Q: What does ML-DFT-r2SCAN give for a-HfO2 with a largely disordered Cr3Os metal gate (remark: a learned potential made the glass)?
A: The unrelaxed work of separation is 3.2 J/m².

Task: estimate the ML-DFT-r2SCAN result for a-Al2O3 with a crystalline IrNi metal gate (remark: a learned potential made the glass).
Answer: unrelaxed work of separation 1.4 J/m²

Q: What does ML-DFT-r2SCAN give for a-ZrO2 with a Ta3In metal gate, interfacial oxygen 7 nm⁻² (remark: a learned potential made the glass)?
A: The unrelaxed work of separation is 2.6 J/m².

Task: estimate the ML-DFT-r2SCAN result for a-HfO2 with a crystalline NbTaN2 metal gate (remark: a learned potential made the glass).
Answer: unrelaxed work of separation 1.5 J/m²

Q: What does ML-DFT-r2SCAN give for Hf3Mn on amorphous ZrO2 (remark: a learned potential made the glass)?
A: The unrelaxed work of separation is 4.3 J/m².

Q: What does ML-DFT-r2SCAN give for crystalline TaWC2 on amorphous HfO2 with 2 O/nm² between them (remark: a learned potential made the glass)?
A: The unrelaxed work of separation is 3.5 J/m².

Q: What does ML-DFT-r2SCAN give for a-HfSiO4 with a MoCr metal gate (remark: a learned potential made the glass)?
A: The unrelaxed work of separation is 1.8 J/m².

Q: What does ML-DFT-r2SCAN give for a-SiO2 with a SbHf metal gate (remark: a learned potential made the glass)?
A: The unrelaxed work of separation is 0.3 J/m².

Task: estimate the ML-DFT-r2SCAN result for a-Al2O3 with a Be3Sb metal gate (remark: a learned potential made the glass).
Answer: unrelaxed work of separation 1.8 J/m²

Task: estimate the ML-DFT-r2SCAN result for a-Al2O3 with an Ir3Cd metal gate (remark: a learned potential made the glass).
Answer: unrelaxed work of separation 1.0 J/m²

Q: What does ML-DFT-r2SCAN give for crystalline W3Pt on amorphous Al2O3 (remark: a learned potential made the glass)?
A: The unrelaxed work of separation is 2.5 J/m².

Task: estimate the ML-DFT-r2SCAN result for crystalline MoNb on amorphous HfO2 (remark: a learned potential made the glass).
Answer: unrelaxed work of separation 2.6 J/m²

Task: estimate the ML-DFT-r2SCAN result for a-HfO2 with a Tl3Ti metal gate, interfacial oxygen 2 nm⁻² (remark: a learned potential made the glass).
Answer: unrelaxed work of separation 2.0 J/m²

Q: What does ML-DFT-r2SCAN give for a-HfSiO4 with a crystalline Mo3Ti metal gate (remark: a learned potential made the glass)?
A: The unrelaxed work of separation is 2.1 J/m².

Task: estimate the ML-DFT-r2SCAN result for a-HfSiO4 with a crystalline HfTiN2 metal gate, interfacial oxygen 4.5 nm⁻² (remark: a learned potential made the glass).
Answer: unrelaxed work of separation 3.5 J/m²

Q: What does ML-DFT-r2SCAN give for a-SiO2 with a crystalline Nb3Rh metal gate (remark: a learned potential made the glass)?
A: The unrelaxed work of separation is 2.1 J/m².

Q: What does ML-DFT-r2SCAN give for a-Al2O3 with a Tc3Y metal gate (remark: a learned potential made the glass)?
A: The unrelaxed work of separation is 2.8 J/m².

Q: What does ML-DFT-r2SCAN give for a-HfO2 with a largely disordered LuAl metal gate (remark: a learned potential made the glass)?
A: The unrelaxed work of separation is 3.8 J/m².

Task: estimate the ML-DFT-r2SCAN result for a-Al2O3 with a crystalline MnNb metal gate (remark: a learned potential made the glass).
Answer: unrelaxed work of separation 3.0 J/m²

Task: estimate the ML-DFT-r2SCAN result for a-Al2O3 with a crystalline Ta3V metal gate (remark: a learned potential made the glass).
Answer: unrelaxed work of separation 3.4 J/m²

Q: What does ML-DFT-r2SCAN give for a-ZrO2 with a crystalline La metal gate, interfacial oxygen 2 nm⁻² (remark: a learned potential made the glass)?
A: The unrelaxed work of separation is 4.4 J/m².

Q: What does ML-DFT-r2SCAN give for a-SiO2 with a La3Ru metal gate (remark: a learned potential made the glass)?
A: The unrelaxed work of separation is 2.5 J/m².

Q: What does ML-DFT-r2SCAN give for Re3Sr on amorphous ZrO2 with 7 O/nm² between them (remark: a learned potential made the glass)?
A: The unrelaxed work of separation is 2.7 J/m².

Q: What does ML-DFT-r2SCAN give for a-HfSiO4 with a crystalline Pt3W metal gate (remark: a learned potential made the glass)?
A: The unrelaxed work of separation is 1.4 J/m².

Q: What does ML-DFT-r2SCAN give for a-ZrO2 with a ScTi metal gate (remark: a learned potential made the glass)?
A: The unrelaxed work of separation is 4.9 J/m².

Task: estimate the ML-DFT-r2SCAN result for a-HfSiO4 with an In3Ca metal gate (remark: a learned potential made the glass).
Answer: unrelaxed work of separation 1.4 J/m²

Q: What does ML-DFT-r2SCAN give for a-Al2O3 with a crystalline TaC metal gate (remark: a learned potential made the glass)?
A: The unrelaxed work of separation is 1.4 J/m².

Task: estimate the ML-DFT-r2SCAN result for a-SiO2 with an Al3Y metal gate (remark: a learned potential made the glass).
Answer: unrelaxed work of separation 1.4 J/m²

Q: What does ML-DFT-r2SCAN give for a-ZrO2 with a crystalline PtW metal gate, interfacial oxygen 2 nm⁻² (remark: a learned potential made the glass)?
A: The unrelaxed work of separation is 3.2 J/m².

Task: estimate the ML-DFT-r2SCAN result for Fe on amorphous ZrO2 (remark: a learned potential made the glass).
Answer: unrelaxed work of separation 2.3 J/m²

Task: estimate the ML-DFT-r2SCAN result for a-SiO2 with a largely disordered Al3Mo metal gate (remark: a learned potential made the glass).
Answer: unrelaxed work of separation 0.9 J/m²

Q: What does ML-DFT-r2SCAN give for a-SiO2 with an IrZr metal gate (remark: a learned potential made the glass)?
A: The unrelaxed work of separation is 2.1 J/m².